Estimated by a model fitted to DFT

With ML-predicted HSE06, we obtain for Mn on Zr's site next to Sc on Zr's site in monoclinic ZrO2 a binding energy (positive if they attract) (Mn_Zr(+1) + Sc_Zr(0) → Mn_Zr–Sc_Zr(+1)) of 0.51 eV.

Calculations on Ba on Hf's site next to Cd on Hf's site in baddeleyite-type HfO2 with ML-predicted HSE06 yield a binding energy for Ba_Hf(0) + Cd_Hf(-2) → Ba_Hf–Cd_Hf(-2) of 1.33 eV.

With surrogate HSE06, we obtain for a single Re atom replacing Ga as a nearest neighbour of B on the Ga sublattice in alpha-GaN an energy lowering upon pairing, B_Ga(0) + Re_Ga(+1) → B_Ga–Re_Ga(+1) of 0.25 eV.

Calculations on O on C's site next to interstitial Fe in 4H-SiC with ML-predicted HSE06 yield a binding energy (positive if they attract) (O_C(+1) + Fe_i(+1) → O_C–Fe_i(+2)) of 0.64 eV.

Calculations on tellurium replacing an oxygen atom beside substitutional copper on the hafnium sublattice in Hf0.5Zr0.5O2 in hafnia's polar orthorhombic form, with Hf and Zr in alternate (001) planes with ML-HSE06 yield a binding energy with pair and constituents neutral of 4.05 eV.

With ML-predicted HSE06, we obtain for the 1NN complex of C at a site normally held by B with one Ta atom in place of a host B atom in cubic BN a fixed-charge binding energy (q = +1) of 0.75 eV.

With ML-estimated HSE06, we obtain for an As atom occupying a C site paired with W substituting for C in cubic diamond (C) a binding energy with the Fermi level at mid-gap of -0.58 eV.

Calculations on Ni on Al's site next to P on O's site in α-Al2O3 with surrogate HSE06 yield a charge-conserving binding energy for Ni_Al(-1) + P_O(-1) → Ni_Al–P_O(-2) of 0.42 eV.

With estimated HSE06, we obtain for the Ca_In-O_i pair in bixbyite In2O3 a binding energy of the complex formed via Ca_In(-1) + O_i(0) → Ca_In–O_i(-1) of 0.46 eV.

Calculations on Lu on Mo's site next to Na on Mo's site in 2H-MoS2 [P63/mmc] with surrogate HSE06 yield a binding energy (Fermi level at the conduction band's bottom) of -0.91 eV.